## monoclinic silver zinc fluoride (Ag$_{2}$Zn$_{3}$F$_{8}$) (No. 12)
ML-r²SCAN results
highest polar longitudinal optical phonon frequency: 457 cm^-1